About these data: all values are estimated by a machine-learned model of the named method and are neither calculated nor measured. Some random noise has been added.

We consider the Sb(0001)/Si-ended W5Si3(110) (W5Si3 structure) interface after the addition of 2.25 ML of O (remark: this method has passed no lab check, and failed one on pairs that react), for which the ML-predicted r2SCAN+rVV10 interfacial work of separation (both surfaces relaxed, impurity retained by the one that binds it more strongly) is about 0.5 J/m2.
We report the ML-predicted HSE06 binding energy (separated minus paired, all defects neutral) for the Mn interstitial and Pd at an interstitial site side by side in BN (P63/mmc) as 1.8 eV.
ML-predicted HSE06 predicts the complex binding energy (sum of the two neutral formation energies minus that of the neutral pair) for a complex of the P-on-As substitution and substitutional P on the Ga site at nearest-neighbour separation in zinc-blende GaAs to be 0.6 eV.
Property: work of adhesion (energy per area to part the interface into relaxed surfaces, leaving the impurity where the energy is lower); system: Ca(111) on B-ended W2B(001) (CuAl2 structure) with 8.9 S atoms per square nanometre where the two meet (remark: this method has passed no lab check, and failed one on pairs that react); ML-predicted r2SCAN+rVV10 value: 0.9 J/m².
Turning to a vacancy decorated with two P on adjacent substitutional sites in silicon (remark: all defects neutral), the ML-predicted HSE06 total binding energy amounts to 3.34 eV.
The ML-predicted HSE06 functional places the pair binding energy (neutral charge states, negative if unbound) for Sn at a site normally held by Ge as a nearest neighbour of Zn on the Si sublattice in SiGe, ordered as zinc blende (the real alloy is random) at 0.1 eV.
ML-predicted r2SCAN interface segregation energy (lowest-energy interface site minus semiconductor bulk site) for La on Si(110) with a single Zn interstitial at the interface (remark: an idealized interface): -1.9 eV.
Modelling a complex of one Al atom in an interstitial position and a single Ag atom replacing Ge at nearest-neighbour separation in Ge with ML-predicted HSE06, one finds that the pairing energy (isolated neutral defects minus neutral pair, positive if bound) is about 2.7 eV.
Method: ML-predicted HSE06; property: pair binding energy (neutral charge states, negative if unbound); structure: Sc at an interstitial site with substitutional Li on the Ga site as its nearest neighbour in GaN; value: 6.37 eV.
What does ML-predicted r2SCAN give for the impurity-modified work of separation of Cd(0001) bonded to V-ended aluminium diboride-type VB2(0001) with 14.8 atoms of C per square nanometre in between (remark: not checked against measurements)? about 0.33 J/m2.
The short answer is that the ML-predicted HSE06 binding energy (drop in energy from two distant neutral defects to one neutral pair) for one W atom in an interstitial position and a single Fe atom replacing B on neighbouring sites in bulk hexagonal BN is 1.5 eV.
